Output of a DFT surrogate:

At the ML-r²SCAN level, CdAlF5 (C2/c, No. 15) shows a hole mass of 5.8 m_e.